Estimates, from a fitted model

Table. ML-estimated band gap energy [eV].
Hg4SeBr6 (Imm2) 2.6
FeAs<sub>1.92</sub>Sb<sub>0.08</sub> 0.19
SnC<sub>6</sub>Cl<sub>2</sub>Se<sub>2</sub>H<sub>12</sub> 3.2
I<sub>3</sub>Mg<sub>4</sub>Sb<sub>2</sub> 2.1
Pb<sub>0.99</sub>Ba<sub>0.01</sub>Te<sub>0.55</sub>Se<sub>0.35</sub>S<sub>0.1</sub> 0.32
NaSb<sub>0.06</sub>Cr<sub>0.94</sub>S<sub>2</sub> 1.5
EuSbO4 3.7
Ta2Se1.9S0.1O9 4.1
Ag<sub>6</sub>Ga<sub>2</sub>Al<sub>4</sub>BaSe<sub>13</sub> 2.2
Sc3GdCd4O10 3.8
In<sub>1.6</sub>Y<sub>0.4</sub>O<sub>3</sub> 3.4
SnH<sub>5</sub>CI<sub>0.49</sub>Br<sub>2.51</sub>N<sub>2</sub> 2.3
RbS<sub>2</sub> 2.5
NbAsO<sub>4</sub> 3.1
RhKF<sub>4</sub> 2.9
NbLiK<sub>2</sub>S<sub>4</sub> 3.0